Estimated by a model fitted to DFT

Within ML-estimated hybrid DFT (HSE06), the C–Ti complex (C_Si–Ti_Si) in 4H-silicon carbide is found to have a binding energy (positive if they attract) (Fermi level at mid-gap) of 0.07 eV.

Within ML-estimated hybrid DFT (HSE06), the C–Na complex (C_N–Na_Ga) in α-gallium nitride is found to have a binding energy (positive if they attract) (C_N(-1) + Na_Ga(-1) → C_N–Na_Ga(-2)) of 0.25 eV.

Cl on O's site next to a vacancy of Si in HfSiO4 in I41/amd was studied in ML-hybrid DFT (HSE06) (remark: shallow levels aren't counted), where its transition level above valence band (0/-1) equals 2.83 eV.

Within ML-predicted DFT (r2SCAN), migration of the Ge interstitial in orthorhombic yttrium fluoride (q=0) is found to have a migration barrier of 0.72 eV.